Machine-learning estimates, not calculations

At the estimated r2SCAN+rVV10 level, ZnAs(010) (Pbca) with an IrO₂(100) (P4₂/mnm) overlayer (remark: this method failed a lab check: work of separation) shows a work of separation of 2.27 J/m².
According to estimated r2SCAN+rVV10, Sr₄As₂O(001) (I4/mmm) with a Cu(100) (Fm3̄m) overlayer (remark: this method failed a lab check: work of separation) has a work of separation of 1.24 J/m².
At the estimated r2SCAN+rVV10 level, GeO₂(101) (P4₂/mnm) with a ZnCN₂(100) (I4̄2d) overlayer shows a work of separation of 0.91 J/m².
At the estimated r2SCAN+rVV10 level, Ba₂ZrO₄(110) (I4/mmm) with a Ru₂B₃(101̄2) (P6₃/mmc) overlayer (remark: this method failed a lab check: work of separation) shows a work of separation of 1.81 J/m².
At the estimated r2SCAN+rVV10 level, Co(0001) (P6₃/mmc) with a Th(100) (Fm3̄m) overlayer shows a work of separation of 3.72 J/m².
According to estimated r2SCAN+rVV10, P-3m1 SrMg2As2(0001) on Fm-3m PbTe(111) has a work of separation of 0.78 J/m².
At the estimated r2SCAN+rVV10 level, Ba₂ZnBi₂(110) (Ibam) with an Ir₂P(111) (Fm3̄m) overlayer (remark: this method failed a lab check: work of separation) shows a work of separation of 1.65 J/m².
At the estimated r2SCAN+rVV10 level, Co₂FeAl(110) (Fm3̄m) with a LaPt₂(111) (Fd3̄m) overlayer shows a work of separation of 2.83 J/m².
According to estimated r2SCAN+rVV10, CaMoO₄(001) (I4₁/a) with a CaHBr(001) (P4/nmm) overlayer has a work of separation of 0.43 J/m².
At the estimated r2SCAN+rVV10 level, WSi₂(110) (I4/mmm) with a Ni(100) (Fm3̄m) overlayer shows a work of separation of 4.63 J/m².
According to estimated r2SCAN+rVV10, the Y(0001)/YAlO₃(010) interface (remark: this method failed a lab check: a work of adhesion's change between two substrates) has a work of separation of 3.16 J/m².
According to estimated r2SCAN+rVV10, Pbcn V2C(010) on P-3m1 Ta2C(10-10) has a work of separation of 5.87 J/m².